Machine-learning estimates for possibly hypothetical materials (not calculations):

ML-r2SCAN+rVV10 run on glassy (In2O3)0.46(SiO2)0.35(SnO2)0.146(HfO2)0.044 (remark: a learned potential made the glass) finished: E_form = -2.15 eV atom⁻¹
ML-r2SCAN with HSE06's shift run on glassy Ge44Te31Se25 (at.%) (remark: a learned potential made the glass; this method failed a lab check) finished: estimated Tauc gap energy ET = 0.58 eV
ML-r2SCAN+rVV10 run on mercuric telluride(10-12) slab [P6_3mc, #186] finished: surface formation energy = 0.27 J m-2
ML-HSE06 + SOC run on MgTe0.6875S0.3125/AlSb heterojunction grown on MgS0.3125Te0.6875(001) (remark: this method failed a lab check) finished: CBO (AlSb relative to MgS0.3125Te0.6875) = 0.05 eV
ML-HSE06 run on barium platinate [C2/m, #12] finished: estimated bandgap = 3.34 eV
ML-r2SCAN on a learned potential's paths run on F4PdYb [I4/mcm, #140], F interstitial migration, ion charge: -1, path: the easiest finished: migration energy barrier = 0.16 eV
ML-r²SCAN run on TiHg7As16 [P1] finished: estimated bandgap = 0.00 eV
ML-DD-RSH-CAM run on As2Mg [I4_122, #98], Si-for-As substitution (remark: further charges may be stable) finished: (0/−1) defect level above the top of the valence band = 0.71 eV
ML-r²SCAN run on GaSnY6(221) slab [Pm-3, #200] finished: surface formation energy = 1.05 J m-2
ML-HSE06 run on EuPS4Tl [Pnma, #62] finished: estimated bandgap = 2.09 eV
ML-HSE06 + SOC run on GaP0.1875Sb0.8125/InP0.3125Sb0.6875 on In0.5Al0.5P(001) (remark: this method failed a lab check) finished: CBO (InP0.3125Sb0.6875 relative to GaP0.1875Sb0.8125) = -0.58 eV
ML-r2SCAN+rVV10 run on P-4m2 InGaSb2(001) [zincblende (100)] on Fm-3m SnF3(100) (remark: this method failed a lab check) finished: interfacial work of separation = 0.37 J m-2